Surrogate-model predictions

Calculations on a pair made of a Si-for-Ga substitution and a Nb-for-Ga substitution in GaN (gallium(III) nitride) with estimated HSE06 yield a binding energy (positive if they attract) (Nb_Ga(+1) + Si_Ga(+1) → Nb_Ga–Si_Ga(+2)) of -0.35 eV.
Calculations on a pair made of an O-for-N substitution and a Mo-for-Al substitution in AlN (aluminum nitride) with surrogate HSE06 (remark: shallow levels aren't counted) yield a transition level above valence band (-1/-2) of 5.15 eV.
With ML-estimated HSE06, we obtain for Hf on Al's site next to interstitial Cr in θ-Al2O3 in C2/m a binding energy (positive if they attract) (Hf_Al(+1) + Cr_i(+1) → Hf_Al–Cr_i(+2)) of -0.37 eV.
With ML-predicted HSE06, we obtain for a pair made of a W-for-Ga substitution and a Sn-for-Ga substitution in β-gallium(III) oxide a binding energy (positive if they attract) (Sn_Ga(+1) + W_Ga(0) → Sn_Ga–W_Ga(+1)) of -0.06 eV.
Calculations on a pair made of interstitial Na and a Sc-for-W substitution in 2H-tungsten diselenide with ML-estimated HSE06 yield a binding energy (positive if they attract) (between neutral defects) of 1.81 eV.
Calculations on a pair made of a S-for-O substitution and a C-for-O substitution in monoclinic zirconium dioxide in P2₁/c with surrogate HSE06 (remark: shallow levels aren't counted) yield a transition level above valence band (+2/+1) of 2.89 eV.
Calculations on a pair made of an O monovacancy and a Li-for-Hf substitution in polar orthorhombic hafnia in Pca2₁ with ML-predicted HSE06 (remark: shallow levels aren't counted) yield a transition level above valence band (+1/-1) of 1.33 eV.
With ML-HSE06, we obtain for a pair made of a Mg-for-Si substitution and a B-for-C substitution in 4H-silicon carbide a binding energy (positive if they attract) (Fermi level at the valence band's top) of 1.53 eV.